Surrogate-model predictions

Calculations on a vacancy of O next to interstitial Na in Hf0.5Zr0.5O2 in hafnia's polar orthorhombic form, with Hf and Zr in alternate (001) planes with estimated HSE06 (remark: shallow levels aren't counted) yield a transition level above valence band (0/-1) of 4.83 eV.
Calculations on P on C's site next to Pd on C's site in C in Fd-3m with ML-HSE06 (remark: shallow levels aren't counted) yield a transition level above valence band (0/-1) of 2.91 eV.